Surrogate-model predictions for possibly hypothetical materials:

With ML-r2SCAN+rVV10, we obtain for a neutral oxygen vacancy in C6H13NO3 (P-1) (O-rich chemical potentials) a ΔEf of 3.2 eV.

Calculations on amorphous B53Si31Zn16 oxide with ML-r2SCAN (remark: a learned potential made the glass) yield a static dielectric constant of 4.6.

With ML-r2SCAN with HSE06's shift, we obtain for Ga–Si–W–O glass (16.3 at.% Ga, 8.7 at.% Si, 8.3 at.% W and 66.7 at.% O) (remark: a learned potential made the glass; this method failed a lab check) an estimated E_Tauc of 4.5 eV.

Calculations on ZrBi2WO8 (Cmc21) with ML-HSEsol yield an ε∞ of 5.1.

With an ML model of a dielectric-dependent hybrid+SOC, we obtain for La0.5Bi0.5Al0.5Lu0.5O3/Ca0.5Pb0.5Hf0.25Ge0.75O3 on K0.5Ag0.5NbO3(001) (remark: this method failed a lab check) a VBO (La0.5Bi0.5Al0.5Lu0.5O3 − Ca0.5Pb0.5Hf0.25Ge0.75O3) of -0.1 eV.

With ML-HSE06, we obtain for the (1 0 -1) Ba2Mg2CoF12 surface (P-1) (from the bulk band edges) an ionization potential of 9.8 eV.

Calculations on V on Zn's site in Be2Zn3HgTe6 (Cmm2) with ML-HSE06 (remark: further charges may be stable) yield a (+/0) donor level above the valence band of 0.5 eV.

With ML-r2SCAN+rVV10, we obtain for NbSe4 (P4/ncc) an estimated energy band gap of 0.0 eV.

Calculations on LiIn3S4 (C2/m) with ML-r2SCAN yield a shear modulus G of 27 GPa.

Calculations on amorphous La54Y46 oxide with ML-r2SCAN+rVV10 (remark: a learned potential made the glass) yield a ΔE_form of -3.7 eV/atom.

Calculations on a cadmium-for-silver substitution in NaAgSc2Se4 (R-3m) with ML-r2SCAN with HSE06 band edges (remark: further charges may be stable) yield a (0/−) acceptor level above the valence band of 1.7 eV.

With ML-r2SCAN+rVV10 with HSE06 band edges, we obtain for Fm-3m KCl(100) on R-3m GaGeTe(0001) a VBO (KCl − GaGeTe) of -2.6 eV.

With ML-r2SCAN+rVV10, we obtain for a film of cubic copper(I) chloride (100) on trigonal calcium metaantimonate (10-12) (remark: this method failed a lab check) a work of separation of 0.8 J/m^2.

With ML-r2SCAN, we obtain for CoZn2Al2 (Pn-3m) an estimated energy band gap of 0.0 eV.

Calculations on the (1 0 0) YAsGe4 surface (P21/m) with an ML model of the study of adsorption in HSE06+D4 (starting from r2SCAN+rVV10's structures) yield an oxygen adsorption energy E_ads at the HSE06-D4 level of -0.5 eV.

Calculations on Ca5Pa3Ta2N5O10 (P-6) with ML-r2SCAN yield an ε∞ of 5.4.

Calculations on bilayer SbOAs with ML-r2SCAN+rVV10 (remark: this method failed a lab check) yield a work of separation of 0.33 J/m^2.

Calculations on Mg2SnTe2Se (I-4m2) (temperature: 300) with ML-r2SCAN yield an average LTC at 300 K excluding isotope scattering, from r2SCAN Boltzmann transport calculations of 3 W m⁻¹ K⁻¹.

With ML-HSE06, we obtain for the (1 0 0) Ta3Fe2SbS12 surface (I222) (from the bulk band edges) an ionization potential of 6.2 eV.

Calculations on a silver(001) coating on silica(110) (rutile type) with ML-r2SCAN+rVV10 (remark: this method failed a lab check) yield a work of separation of 0.8 J/m^2.

With ML-r2SCAN+U and HSE06, we obtain for Ca2AlMoO6 (P21/c) an ε(0) of 23.

Calculations on a hexagonal vanadium aluminum carbide (0001) contact on β-Lu2Si2O7(110) with ML-r2SCAN+rVV10 with HSE06 band edges (remark: this method failed a lab check) yield a Schottky barrier height for electrons of 1.5 eV.

Calculations on BaSnPb8S10 (I-42d) with ML-HSE06 yield an estimated energy band gap of 1.3 eV.

With ML-r2SCAN, we obtain for La2Ru3Si5 (P4/mnc) an estimated energy band gap of 0.0 eV.

Calculations on Sr16Al8Cu4Ge31 (P-4m2) with ML-r2SCAN yield a Drude plasma energy ħΩ_p of 2.7 eV.

With ML-r2SCAN with HSE06 band edges, we obtain for a chlorine-for-sulfur substitution in Sc2S3 (C2/m) (at the allowed chemical potentials that minimize its formation energy) (remark: further charges may be stable) a midgap formation energy of -0.6 eV.

Calculations on PbS2 (P4/nmm) with ML-r2SCAN yield a shear modulus G of 15 GPa.

Calculations on the (0 1 0) InHgO2(SeO3)2 surface (P21/c) (from the bulk band edges) with ML-r2SCAN yield an ionization potential of 8.0 eV.

Calculations on CaSmAlO4 (I4mm) with ML-r2SCAN (remark: 4f levels left out) yield an estimated energy band gap of 3.8 eV.

With ML-r2SCAN, we obtain for Ag4PtSb2 (P4/mmm) a Drude plasma energy ħΩ_p of 5.4 eV.

With ML-r2SCAN, we obtain for FeSb4 (P-1) an electron-phonon resistivity at 300 K of 73 micro-ohm cm.

With ML-r2SCAN, we obtain for TiCoNi (P-3m1) a bulk modulus B0 of 173 GPa.